Task: estimate the ML-r2SCAN with HSE06 band edges result for Bi on a ZnO (0001̄) substrate (remark: this method failed a lab check).
Answer: electron barrier 0.77 eV

Q: What does ML-r2SCAN with HSE06 band edges give for MoNi₄ on a 4H-SiC (0001̄) substrate (remark: this method failed a lab check)?
A: The electron barrier is 1.32 eV.

Q: What does ML-r2SCAN with HSE06 band edges give for ScAg₄ on a diamond (001) substrate (remark: this method failed a lab check)?
A: The electron barrier is 4.19 eV.

Task: estimate the ML-r2SCAN with HSE06 band edges result for LaPt₅ on a diamond (110) substrate (remark: this method failed a lab check).
Answer: electron barrier 4.08 eV

Q: What does ML-r2SCAN with HSE06 band edges give for Pd₅B₂ on a CdTe (110) substrate (remark: this method failed a lab check)?
A: The electron barrier is 0.23 eV.

Q: What does ML-r2SCAN with HSE06 band edges give for HfNi₂Ga on a Ga₂AsP (001) substrate (remark: this method failed a lab check)?
A: The electron barrier is 0.95 eV.

Q: What does ML-r2SCAN with HSE06 band edges give for NbCo₂ on a ZnSe (001) substrate (remark: this method failed a lab check)?
A: The electron barrier is 1.37 eV.

Q: What does ML-r2SCAN with HSE06 band edges give for Zr5Si3 on 3C-SiC(110) (remark: this method failed a lab check)?
A: The electron barrier is 0.48 eV.